crystal; symmetry; functional; predicted band gap [eV]
FrLiPaTe3; P21/m; ML-HSE06; 2.03
Ac2SiO4Se; Pbcm; ML-r2SCAN+rVV10; 3.45